Machine-learning estimates for possibly hypothetical materials

HfNbAu [Imma], (011) surface by ML-r2SCAN -> electron work function 3.9 eV
ThTe2I2 in bilayer form by ML-r²SCAN+rVV10 (remark: this method failed a lab check) -> W_sep 0.21 J/m²
non-crystalline Si26La9.6O60.6N3.9 by ML-r2SCAN (remark: a learned potential made the glass) -> total dielectric constant (electronic + ionic) 9
Mg(10-10)/single-layer PtTe2 junction by ML-r²SCAN+rVV10 -> unrelaxed work of separation W_sep 0.8 J/m²
KDyS2(10-14) (R-3m)/K2PdCl4(201) (P4/mmm) heterojunction by ML-r²SCAN+rVV10 with HSE06 band edges (remark: 4f levels left out) -> VBM of the film relative to the substrate 1.7 eV
Ge0.625Si0.375/GaP interface grown on ZnS0.5Se0.5(001) by ML-HSE06 + SOC (remark: this method failed a lab check) -> CBM of the second layer relative to the first layer 0.1 eV
monoclinic CH6LiN5O5 [P21/c], temperature: 300 by ML-r2SCAN -> direction-averaged phonon thermal conductivity of the isotopically pure crystal at 300 K from the Boltzmann transport equation with r2SCAN 1.9 W m-1 K-1
triclinic MnO7Ti3 [P-1] by ML-r2SCAN -> ΔEf -3.1 eV atom⁻¹
hexagonal Ga3La5 [P63/mcm], (0001)-oriented surface by ML-r²SCAN+rVV10 -> surface energy 0.9 J/m²
Ca3TeW2O12 [P-1] by ML-r2SCAN -> static k value 15
Pt3Tl on amorphous ZrO2 by ML-r2SCAN (remark: a learned potential made the glass) -> unrelaxed work of separation 0.8 J/m²
cubic AgAsO3 [Fd-3m], neutral oxygen vacancy defect (Vac_O), oxygen chemical potential at its upper limit by ML-r2SCAN -> formation enthalpy 2.3 eV
trigonal CaMnNi5Zn14 [P-3], (0001)-oriented surface by ML-r2SCAN -> surface energy 1.2 J/m²
hexagonal CoFe48GeP22 [P-6m2] by ML-r2SCAN -> bulk modulus B0 173 GPa
hexagonal Al3MgNi4Rh3Sn12 [P63mc], (11-20)-oriented surface by ML-r2SCAN -> electron work function 4.3 eV
orthorhombic As3Cu2SrTa [P2221], (0 1 0)-oriented surface by ML-r2SCAN -> surface energy 0.6 J/m²
hexagonal PdTlYb [P-62m] by ML-r2SCAN -> estimated band-gap energy 0.0 eV
3C-SiC(100)/ScSe interface by ML-r²SCAN with HSE06 band edges (remark: this method failed a lab check) -> n-type Schottky barrier height 0.5 eV
monoclinic O5SiY2 [P21/c], zirconium dopant on an yttrium site (Zr_Y) by ML-r²SCAN with HSE06 band edges (remark: further charges may be stable) -> (0/+) charge transition level above the VBM 5.2 eV
orthorhombic Cu3Si [Pnma] by ML-r2SCAN (remark: without LO-TO splitting) -> highest Γ-point phonon frequency 359 1/cm
K2Ra2BaO4 [R-3m], neutral O vacancy, O-rich by ML-r2SCAN -> formation enthalpy 5.5 eV
orthorhombic Be2Mn3Ni3P2 [Ama2] by ML-r2SCAN -> Drude plasma frequency calculated with r2SCAN 2.0 eV
orthorhombic Ra2Se5Zn3 [Cmcm] by ML-r2SCAN -> ΔEf -1.4 eV atom⁻¹
orthorhombic AlBa4O8Ta [Cmmm] by ML-r²SCAN+U -> electronic contribution to the dielectric constant 4.1
monoclinic As2BaO8Sn [C2/m], (0 0 1)-oriented surface, from the bulk band edges by ML-r2SCAN -> ionisation energy 4.8 eV
non-crystalline tin silicon yttrium oxide (Sn0.7Si0.24Y0.06O1.97) by ML-r2SCAN (remark: a learned potential made the glass) -> total dielectric constant (electronic + ionic) 12
InAl3Sb4 [P-43m], S on Sb's site, in the growth that favours it most by ML-r²SCAN+rVV10 with HSE06 band edges (remark: further charges may be stable) -> formation energy with the Fermi level at midgap 1.4 eV
amorphous SiO2/HfO2 stack with an oxide layer whose cations are 75% niobium and 25% germanium by ML-r2SCAN (remark: a learned potential made the glass; this method failed a lab check; the HfO2 is largely crystalline) -> ΔVT -0.19 V
Lu5Si3 on ZnO(10-10) by ML-r²SCAN with HSE06 band edges (remark: this method failed a lab check) -> n-type Schottky barrier height -0.3 eV
Pt(100) (Fm-3m)/InGaZnO4(11-20) (R3m) interface by ML-r²SCAN+rVV10 with HSE06 band edges (remark: this method failed a lab check) -> n-type Schottky barrier height 0.6 eV
trigonal Al3O14Sr6 [P3] by ML-HSE06 -> electronic contribution to the dielectric constant 2.8
orthorhombic Ir2MoO7 [Ibam] by ML-r²SCAN+rVV10 -> ΔEf -1.3 eV atom⁻¹